Values estimated by a neural network for real and hypothetical materials (not calculations).

When non-crystalline Fe66W21B13 (at.%) is calculated with ML-r2SCAN (remark: a learned potential made the glass), the formation energy per atom (E_form) is 0.20 eV atom⁻¹. When (ZnO)0.549(Al2O3)0.255(MgO)0.144(Ga2O3)0.052 glass is calculated with ML-r²SCAN+rVV10 (remark: a learned potential made the glass), the formation energy per atom (E_form) is -2.45 eV atom⁻¹. We ran ML-r²SCAN+rVV10 on (ZnO)0.76(GeO2)0.15(MgO)0.09 glass (remark: a learned potential made the glass) and found that its formation energy per atom (E_form) is -1.71 eV atom⁻¹. We ran ML-r²SCAN+rVV10 on (WO3)0.473(B2O3)0.183(ZnO)0.343 glass (remark: a learned potential made the glass) and found that its formation energy per atom (E_form) is -2.19 eV atom⁻¹. When (In2O3)0.258(SiO2)0.465(WO3)0.277 glass is calculated with ML-r²SCAN+rVV10 (remark: a learned potential made the glass), the formation energy per atom (E_form) is -2.33 eV atom⁻¹. When Ti21Si12C54N13 glass (at.%, density 2.681 g/cm³) is calculated with ML-r²SCAN+rVV10 (remark: a learned potential made the glass), the formation energy per atom (E_form) is -0.18 eV atom⁻¹. We ran ML-r²SCAN+rVV10 on (Ta2O5)0.242(ZrO2)0.46(TiO2)0.298 glass (remark: a learned potential made the glass) and found that its formation energy per atom (E_form) is -3.32 eV atom⁻¹. We ran ML-r²SCAN+rVV10 on amorphous Si45Mo32H23 at 2.273 g/cm³ (remark: a learned potential made the glass) and found that its formation energy per atom (E_form) is 0.06 eV atom⁻¹. We ran ML-r²SCAN+rVV10 on Ti10Ge36Se54 glass (at.%) (remark: a learned potential made the glass) and found that its formation energy per atom (E_form) is -0.33 eV atom⁻¹. We ran ML-r²SCAN+rVV10 on amorphous As58Si42 oxide (remark: a learned potential made the glass) and found that its formation energy per atom (E_form) is -2.14 eV atom⁻¹. We ran ML-r²SCAN+rVV10 on (SrO)0.851(P2O5)0.149 glass (remark: a learned potential made the glass) and found that its formation energy per atom (E_form) is -3.10 eV atom⁻¹. We ran ML-r2SCAN on Zr18P82 glass (at.%) (remark: a learned potential made the glass) and found that its formation energy per atom (E_form) is -0.41 eV atom⁻¹.